Surrogate-model predictions

Calculations on vanadium interstitial migration in monoclinic ZrO$_{2}$ (P2$_{1}$/c) (2+ charge state) with surrogate DFT (r2SCAN) yield a migration barrier of 2.68 eV.
Calculations on a complex of Hf at a site normally held by Zn and a single Mg atom replacing Ga at nearest-neighbour separation in crystalline InGaZnO4, with Ga and Zn ordered in rows with ML-predicted HSE06 yield a binding energy (Fermi level at the conduction band's bottom) of 0.77 eV.